Estimates for ideal, clean interfaces

formula, theory, remark, result
TaRu(101) [P4/mmm] on Cu₃Al(100) [Pmmn], ML-estimated r2SCAN+rVV10, -, interface separation energy 3.99 J/m^2
iron monostannide (0001) [P6/mmm] on holmium(0001) [P6₃/mmc], ML-estimated r2SCAN+rVV10, -, interface separation energy 3.26 J/m^2
molybdenum(110) [Im3̄m] on BaZrN₂(001) [P4/nmm], ML-estimated r2SCAN+rVV10, this method failed a lab check: work of separation, interface separation energy 0.94 J/m^2
ZrRu(110) [Pm3̄m] on nickel disilicide (111) [Fm3̄m], ML-estimated r2SCAN+rVV10, -, interface separation energy 3.77 J/m^2
niobium monoxide (100) [Pm3̄m] on holmium(0001) [P6₃/mmc], ML-estimated r2SCAN+rVV10, -, interface separation energy 3.14 J/m^2
Pm-3m TmAu(110) on Pbam Pb3O4(100), ML-estimated r2SCAN+rVV10, this method failed a lab check: work of separation, interface separation energy 3.21 J/m^2
TiRe(100) [Pm3̄m] on HfRu(100) [Pm3̄m], ML-estimated r2SCAN+rVV10, -, interface separation energy 7.69 J/m^2
Im-3m Na(110) on P63/mmc Zr(0001), ML-estimated r2SCAN+rVV10, -, interface separation energy 1.3 J/m^2
MgAg(110) [Pm3̄m] on platinum diselenide (0001) [P3̄m1], ML-estimated r2SCAN+rVV10, -, interface separation energy 1.01 J/m^2
Sc₅Si₃(101̄0) [P6₃/mcm] on RbLaSe₂(0001) [R3̄m], ML-estimated r2SCAN+rVV10, this method failed a lab check: work of separation, interface separation energy 0.34 J/m^2
trinickel boride (010) [Pnma] on barium zirconate (100) [Pm3̄m], ML-estimated r2SCAN+rVV10, this method failed a lab check: work of separation, interface separation energy 2.29 J/m^2
holmium(101̄1) [P6₃/mmc] on Sc₃InN(110) [Pm3̄m], ML-estimated r2SCAN+rVV10, -, interface separation energy 2.38 J/m^2
zirconium disilicide (001)–scandium(0001) interface, ML-estimated r2SCAN+rVV10, "this method has passed no lab check, and failed one on pairs that react", work of interfacial separation per unit area 3.1 J/m^2
NdRhO₃(001) [Pnma] on silicon(100) [Fd3̄m], ML-estimated r2SCAN+rVV10, -, interface separation energy 2.82 J/m^2
P42/mnm IrO2(100) on P4/mmm NbRu(101), ML-estimated r2SCAN+rVV10, -, interface separation energy 4.89 J/m^2
pentavanadium trisilicide (110) [I4/mcm] on AuSn₄(010) [Ccce], ML-estimated r2SCAN+rVV10, -, interface separation energy 2.45 J/m^2
yttrium disilicide (001) [I4₁/amd] on CuAu(001) [P4/mmm], ML-estimated r2SCAN+rVV10, -, interface separation energy 3.94 J/m^2
HfW₂(100) [Fd3̄m] on AuZn(111) [Pm3̄m], ML-estimated r2SCAN+rVV10, -, interface separation energy 4.05 J/m^2
NbRh₃(111) [Pm3̄m] on dimolybdenum carbide (010) [Pbcn], ML-estimated r2SCAN+rVV10, -, interface separation energy 4.88 J/m^2
AlTi₄N₃(0001) [P6₃/mmc] on nickel diantimonide (010) [Pnnm], ML-estimated r2SCAN+rVV10, -, interface separation energy 2.9 J/m^2
Y-terminated yttrium diboride (112̄1)–calcium(001) interface, ML-estimated r2SCAN+rVV10, "this method has passed no lab check, and failed one on pairs that react", work of interfacial separation per unit area 1.25 J/m^2
P63/mmc Tc(10-10) on Pbcn Rh2S3(100), ML-estimated r2SCAN+rVV10, this method failed a lab check: work of separation, interface separation energy 3.05 J/m^2
Mo₂GaC(0001) [P6₃/mmc] on iron platinum (101) [P4/mmm], ML-estimated r2SCAN+rVV10, -, interface separation energy 4.77 J/m^2
Pm-3m LaMg(100) on I-42d ZnSnP2(100), ML-estimated r2SCAN+rVV10, this method failed a lab check: work of separation, interface separation energy 2.97 J/m^2
Cc Cu2GeSe3(010) on Fd-3m Si(110), ML-estimated r2SCAN+rVV10, -, interface separation energy 2.18 J/m^2
potassium lanthanum sulfide (101̄4) [R3̄m] on Cs₂HgO₂(001) [I4/mmm], ML-estimated r2SCAN+rVV10, -, interface separation energy 0.53 J/m^2
rhenium diboride (112̄0)–niobium(110) interface, ML-estimated r2SCAN+rVV10, "this method has passed no lab check, and failed one on pairs that react", work of interfacial separation per unit area 5.31 J/m^2
Cmcm TaB(010) on P42/mnm IrO2(101), ML-estimated r2SCAN+rVV10, -, interface separation energy 5.56 J/m^2
zirconium carbide (100) [Fm3̄m] on MgAu(100) [Pm3̄m], ML-estimated r2SCAN+rVV10, -, interface separation energy 2.81 J/m^2
triiron aluminide (100) [Fm3̄m] on barium stannate (100) [Pm3̄m], ML-estimated r2SCAN+rVV10, this method failed a lab check: work of separation, interface separation energy 2.99 J/m^2
NbIr₃(110) [Pm3̄m] on calcium stannate (011̄2) [R3̄], ML-estimated r2SCAN+rVV10, this method failed a lab check: work of separation, interface separation energy 2.45 J/m^2
NbIr(101) [P4/mmm] on indium germanate (110) [C2/m], ML-estimated r2SCAN+rVV10, this method failed a lab check: work of separation, interface separation energy 2.38 J/m^2